Estimated by a model fitted to DFT

Formula  Functional  W_sep [J/m2]
lanthanum fluoride selenide (10-12) (P63/mmc)/Bi2GeTe4(0001) (R-3m) interface  ML-estimated r²SCAN+rVV10  0.4
NbPd3(101) (I4/mmm)/dimolybdenum carbide (010) (Pbcn) interface  ML-estimated r²SCAN+rVV10  5.6